ML-r2SCAN, without spin-orbit coupling, averaged at 300 K predicts that Zn4In2Sb3I5 in Pmm2, no. 25 has an avg. mh* of 0.30 m₀.
ML-r2SCAN meta-GGA gives Nb2TaMo2 in R-3m, no. 166 a plasma frequency of 6.6 eV.
ML-r2SCAN meta-GGA predicts that Rb7PaO6 in P1 has a predicted bandgap energy of 2.1 eV.
ML-r2SCAN meta-GGA gives Na2Si2O5 in Pbcn (remark: without LO-TO splitting) a highest phonon wavenumber at q = 0 (without LO–TO splitting) of 1193 cm-1.
an ML model of the study of a defect (r2SCAN, against HSE06's band edges) gives the Na interstitial in LuTa3O9 in P2_1/m, no. 11 (remark: further charges may be stable) an energy of formation of the defect with the Fermi energy at the gap centre, in the growth limit that favours it of -1.2 eV.
ML-DFT-LDA predicts that BeCrGaMoO5 in Fmm2, no. 42 has a bulk modulus B0 of 213 GPa.
ML-r2SCAN meta-GGA predicts that Tb2Sc4Ge3O15 in Immm, no. 71 (evaluated at temperature T = 300 K) has a lattice thermal conductivity κ_pure of isotopically pure material of 4 W/(m K).
ML-r2SCAN meta-GGA predicts that Rb5PaO5 in C2/c, no. 15 has an electronic part of the relative permittivity at the r²SCAN level of 3.1.
ML-HSE06 hybrid DFT gives TiCaO4 in C2/m a clamped-ion dielectric permittivity ε(∞) of 3.7.
ML-r2SCAN+rVV10 gives amorphous Ge58Sb17Se25 (remark: a learned potential made the glass) a formation energy per atom of 0.0 eV atom⁻¹.
ML-r2SCAN meta-GGA gives a-Hf35Li34Se31 (remark: a learned potential made the glass) a total dielectric constant (electronic + ionic) of 16.
ML-r2SCAN meta-GGA predicts that the Ta2SiB2(101) surface in Pmmn, no. 59 has an Ead of H using r²SCAN of -0.7 eV.